Estimates for ideal, clean interfaces

## Pd (001) on top of Pb-terminated tetragonal perovskite-structured PbTiO3 (100)
ML-r²SCAN+rVV10 results
remark: this method failed a lab check: a work of adhesion's change between two substrates
W_sep: 1.18 J/m2

## orthorhombic Ag3Sn (001) with a cubic V3Ge (100) overlayer
ML-r²SCAN+rVV10 results
W_sep: 2.49 J/m2

## cubic C (111) with a cubic ZnS (111)A overlayer
ML-r²SCAN+rVV10 results
W_sep: 2 J/m2

## orthorhombic Hf3AlN (001) with a hexagonal Be (10-10) overlayer
ML-r²SCAN+rVV10 results
W_sep: 3.29 J/m2

## TaN (10-10) (P-6m2) with a hexagonal Pt2Ge (10-11) overlayer
ML-r²SCAN+rVV10 results
W_sep: 1.63 J/m2

## RuAl (110) on top of lithiophosphate-structured Li3PO4 (110)
ML-r²SCAN+rVV10 results
remark: this method failed a lab check: a work of adhesion's change between two substrates
W_sep: 0.53 J/m2

## Pnma MoGe2(001) on Fm-3m Ir(111)
ML-r²SCAN+rVV10 results
W_sep: 4.27 J/m2

## rhombohedral B (10-11) with a bcc V (110) overlayer
ML-r²SCAN+rVV10 results
remark: this method failed a lab check: work of separation
W_sep: 5.19 J/m2